Crystal  Space group  Case  Method  Remark  Result
AlN  Fm-3m  Ti on Al's site  ML-HSE06  further charges may be stable  trap level Et − Ev (+1/0) 2.6 eV
PbZrxTi1−xO3 (x = 0.75)/BaZrO3 heterojunction, strained to SrSnO3 (001)  -  -  an ML model of a dielectric-dependent hybrid+SOC  this method failed a lab check  valence band offset (first layer relative to the second layer) 1.2 eV
Y2Mn2Ga2C  C2/m  -  ML-r2SCAN  -  bulk elastic modulus 87 GPa
zinc-blende SnSi  -  -  ML-HSE06+D3  -  high-frequency dielectric constant 13
Ti3Nb2Mn5 (130)  Cmcm, orthorhombic  -  ML-r2SCAN  -  WF 3.9 eV
CuMgP2O7  P-1, triclinic  -  ML-r²SCAN+U and HSE06  -  low-frequency dielectric constant 7
RbTmP4O12  P-1, triclinic  -  ML-r2SCAN  -  effective mass (holes) 17 m₀
Yb3In11  Immm, orthorhombic  -  ML-r2SCAN  -  ΔHf -0.4 eV atom⁻¹
K2PdCl4  P4/mmm, tetragonal  K vacancy diffusion, ion charge: 1, path: the easiest  ML-HSE06 on a learned potential's paths  -  migration barrier 0.5 eV
KBTi2NH9  P21/c, monoclinic  -  ML-HSE06+D3  -  estimated band-gap energy 2.7 eV
C2/m As2Te3(001) on I4/mmm Ca2SnO4(001)  -  -  ML-r²SCAN+rVV10 with HSE06 band edges  -  valence band offset (film relative to the substrate) 2.3 eV
Ba5Nb4O15  P-3m1  Ba migration by the vacancy mechanism, charge: 2, path: the easiest  ML-HSE06 on a learned potential's paths  -  migration barrier 1.0 eV
amorphous silicon aluminum yttrium oxynitride (Si0.51Al0.43Y0.06O1.552N0.135)  -  -  an ML model of a learned potential  -  density 2.7 g/cc
La4Y2O9  P321, trigonal  -  ML-r2SCAN  -  r2SCAN high-frequency relative permittivity 4.0
Sr2WN3 (101)  P-1, triclinic  from the bulk band edges  ML-HSE06  -  valence band maximum below the vacuum level 2.2 eV
TlNiTeAs2Se  I4/mmm, tetragonal  -  ML-PBEsol+SOC  -  bulk resistivity at room temperature 46 μΩ cm
Hf5Si2Ru4Pt  I4/mmm, tetragonal  -  ML-r2SCAN  -  ΔHf -0.9 eV atom⁻¹
RaMg2Se3  Immm  Ra vacancy  ML-HSE06  further charges may be stable  trap level Et − Ev (0/−1) 0.3 eV
ThCuGe2 (114)  I4/mmm, tetragonal  -  ML-r2SCAN  -  WF 3.8 eV
Bi4Te3Se3 bilayer  -  -  ML-r²SCAN+rVV10  this method failed a lab check  ideal work of separation 0.29 J m⁻²
BiB3O6  P21/c  Ge on B's site  ML-r²SCAN with HSE06 band edges  further charges may be stable  trap level Et − Ev (+1/0) 3.6 eV
Fm-3m Pt(111) on R-3c RhF3(0001), fit 3  -  -  ML-r²SCAN+rVV10 with HSE06 band edges  this method failed a lab check  n-SBH 1.7 eV
amorphous Si87Hf13 oxide  -  -  ML-r²SCAN+rVV10  a learned potential made the glass  formation energy per atom -3.0 eV atom⁻¹
Y4Co19Ir (0001)  R-3m, rhombohedral  -  ML-r2SCAN  -  WF 3.3 eV
Y3Mn4AlFe3CoNi4  Amm2, orthorhombic  -  ML-r2SCAN  -  ΔHf -0.2 eV atom⁻¹
BaTl2Sb (001)  P4mm, tetragonal  -  ML-r²SCAN+rVV10  -  WF 3.4 eV
Hf3Mg2Zn4O12  Pnc2, orthorhombic  -  ML-GW (G0W0 from r²SCAN)  -  estimated band-gap energy 5.1 eV
Ag  P63/mmc, hexagonal  dilute Co dopant  ML-r2SCAN  -  enthalpy of dissolution of the solute from its elemental form 1.2 eV
TaMoNiGe2  Pmm2, orthorhombic  -  ML-r2SCAN  -  shear modulus of elasticity 92 GPa
NaNbO3/SrZrO3 on BaTiO3(001)  -  -  an ML model of a dielectric-dependent hybrid+SOC  this method failed a lab check  valence band offset (first layer relative to the second layer) 0.6 eV
BaMg4Te5  P213, cubic  at a temperature of 300 K  ML-r²SCAN+rVV10  -  isotope-pure lattice thermal conductivity (LTC) 0.8 W m⁻¹ K⁻¹
In0.4375Ga0.5625As0.0625P0.9375/AlAs0.625P0.375 on GaAs(001)  -  -  ML-HSE06+SOC  this method failed a lab check  valence band offset (first layer relative to the second layer) 0.3 eV